Estimates, from a fitted model

Table. ML-estimated lattice component of the thermal conductivity [W m⁻¹ K⁻¹].
LaEu5CrSn2Sb9: 0.82
Ca2 Sb2 Sm1: 2.52
Al0.12Cu0.01Bi1.88SSe2: 0.64
As3 Be1 P5 Sn1: 6.0
Nd0.5Y0.5CuTeO: 1.77
TlS3I: 0.79
Lu1 Na1 Se4 Si1: 1.23
InGaSe3: 1.89
Cu2 Ho2 In1: 3.20
Ba2Te3Ge8O9: 1.45
LuNi$_{0.86}$Co$_{0.14}$Sb: 3.73
CoP$_{0.5}$As$_{2.5}$: 15.4
Sr9Zn3Ga3Sb11: 0.97
Ni6 P4 Zn1: 3.07
Eu$_2$Mn$_{0.6}$Zn$_{0.4}$Sb$_2$: 0.87
BeSnAs2: 17.1